Estimates, from a fitted model

# ML-estimated maximum zone-centre phonon frequency [cm^-1]; ML-estimated formation enthalpy [eV/atom]; ML-estimated room-temperature thermal conductivity [W m⁻¹ K⁻¹]; ML-estimated bulk modulus [GPa]
ErScGe: 248, -0.87, 6.3, 78
Li0.06V0.94N0.96: 501, -1.15, 19.2, 268
Rb2FeH12S2O14: 3051, -1.38, 1.10, 25.7
PPt: 447, -0.57, 19.7, 186
BaMg: 159, -0.09, 16.4, 15.9
PtB2O5: 1169, -1.87, 21.8, 138
Eu0.3Sr0.7Pd3P: 326, -0.87, 10.1, 111
TiFeBi0.88Sm0.12SrO6: 740, -2.52, 1.83, 137